Predictions of a model fitted to DFT for materials that may not exist

compound; space group; case; functional; remark; trap level E_t − E_v (+/0) [eV]
ScN (scandium nitride); Fm-3m; tellurium-for-nitrogen substitution (Te_{N}); ML-hybrid DFT (HSE06); further charges may be stable; 1.13
BeZn3Se4; Pmn21; native zinc interstitial (Zn_{i}); ML-r²SCAN with HSE06 band edges; further charges may be stable; 1.96
BaMn2As2; Cm; Al on Mn's site; ML-r²SCAN+rVV10 with HSE06 band edges; further charges may be stable; 1.03
LiMg2C3H; P4/mbm; carbon-site vacancy (V_{C}); ML-hybrid DFT (HSE06); further charges may be stable; 1.23
MgGeO3; R-3; interstitial H; ML-DD-RSH-CAM; further charges may be stable; 6.79
LiNbTe3; R3c; Li on Nb's site; ML-r²SCAN with HSE06 band edges; further charges may be stable; 0.21
Cd2Na14O9; P-3; nitrogen-for-oxygen substitution (N_{O}); ML-hybrid DFT (HSE06); further charges may be stable; 0.85
InSe (indium monoselenide); C2/m; iodine-for-selenium substitution (I_{Se}); ML-r²SCAN+rVV10 with HSE06 band edges; further charges may be stable; 1.57
ZnSb2O4 (zinc antimonite); P42/mbc; aluminum-for-zinc substitution (Al_{Zn}); ML-hybrid DFT (HSE06); further charges may be stable; 3.51
Si2CN4; Aea2; phosphorus-for-nitrogen substitution (P_{N}); ML-hybrid DFT (HSE06); further charges may be stable; 1.14
HgCd2Te2Se; Cmc21; In on Cd's site; ML-hybrid DFT (HSE06); further charges may be stable; 1.01
ZnBa2N2; I4/mmm; antisite barium on the zinc sublattice (Ba_{Zn}); ML-r²SCAN with HSE06 band edges; further charges may be stable; 0.51
Eu4B4O11F2; C2/c; antimony-for-boron substitution (Sb_{B}); ML-hybrid DFT (HSE06); further charges may be stable; 1.98
GaZn3LiS5; P1; sulfur-site vacancy (V_{S}); ML-r²SCAN with HSE06 band edges; further charges may be stable; 1.58
Na2SeO3 (sodium selenite); P21/c; native sodium interstitial (Na_{i}); ML-hybrid DFT (HSE06); further charges may be stable; 3.94
Sn2Ba3; P43212; antimony-for-tin substitution (Sb_{Sn}); ML-r²SCAN with HSE06 band edges; further charges may be stable; 0.66
ZrHfON2; I4mm; magnesium-for-hafnium substitution (Mg_{Hf}); ML-DD-RSH-CAM; further charges may be stable; 0.81
CSn; F-43m; niobium-for-tin substitution (Nb_{Sn}); ML-DD-RSH-CAM; further charges may be stable; 0.85
AgAlO2; R-3m; Sm on Ag's site; ML-hybrid DFT (HSE06); "further charges may be stable; 4f levels left out"; 2.54
Ba6SrZrB6O18; R-3; germanium-for-boron substitution (Ge_{B}); ML-r²SCAN with HSE06 band edges; further charges may be stable; 3.20
Zr2PdS4; Cm; niobium-for-zirconium substitution (Nb_{Zr}); ML-r²SCAN+rVV10 with HSE06 band edges; further charges may be stable; 0.67
ZrHf3S8; R-3m; hydrogen at an interstitial site (H_{i}); ML-r²SCAN+rVV10 with HSE06 band edges; further charges may be stable; 1.66
YScO3 (yttrium scandate); Ibca; fluorine-for-oxygen substitution (F_{O}); ML-hybrid DFT (HSE06); further charges may be stable; 4.88
MgCN2 (magnesium cyanamide); P63/mmc; hydrogen at an interstitial site (H_{i}); ML-r²SCAN with HSE06 band edges; further charges may be stable; 2.55
RuPS; P21/c; arsenic-for-sulfur substitution (As_{S}); ML-DD-RSH-CAM; further charges may be stable; 0.15
CaCN2; P63/mmc; S on N's site; ML-r²SCAN with HSE06 band edges; further charges may be stable; 2.64
Cd4Te3Se; P-43m; vanadium-for-cadmium substitution; ML-r²SCAN+rVV10 with HSE06 band edges; further charges may be stable; 0.85
Bi2Ag10Fe5B3Se20; P-1; antisite iron on the silver sublattice (Fe_{Ag}); ML-r²SCAN with HSE06 band edges; further charges may be stable; 0.84
AlMg2LiSe4; I-42m; antisite lithium on the magnesium sublattice (Li_{Mg}); ML-hybrid DFT (HSE06); further charges may be stable; 0.38
Nb7RhO19; P-6c2; native rhodium interstitial (Rh_{i}); ML-r²SCAN with HSE06 band edges; further charges may be stable; 2.55
Er4Tm2TeO12; C2/c; interstitial O; ML-hybrid DFT (HSE06); "further charges may be stable; 4f levels left out"; 0.89